- K2CS3 (space group C2/c): ML-DFT-r2SCAN C66 7.6 GPa